| formula | theory | remark | predicted Tauc gap [eV] |
|---|---|---|---|
| Nb$_{2}$O$_{5}$-WO$_{3}$-CaO glass (molar ratio 51.5:42.4:6.1) | ML-r2SCAN with HSE06's shift | a learned potential made the glass; this method failed a lab check | 4.05 |
| HfO$_{2}$-MgO glass (molar ratio 85:15) | ML-r2SCAN with HSE06's shift | a learned potential made the glass; this method failed a lab check | 5.53 |
| amorphous Sr68Bi27Ge5 oxide | ML-r2SCAN with HSE06's shift | a learned potential made the glass; this method failed a lab check | 3.26 |
| Sn$_{55}$Si$_{45}$ glass | ML-r2SCAN with HSE06's shift | a learned potential made the glass; this method failed a lab check | 0.57 |